Predictions of a model fitted to DFT for real and hypothetical materials (not simulated directly).

With ML-r²SCAN+rVV10, we obtain for K$_{2}$TiSeS$_{2}$ (Cmcm, no. 63) (300 K) a lattice thermal conductivity of 1.26 W/(m K).